Surrogate-model predictions

formula  functional  W_sep [J m⁻²]
P63/mmc ruthenium (10-11) on Pm-3m LiTl (110)  ML-estimated r²SCAN+rVV10  2.8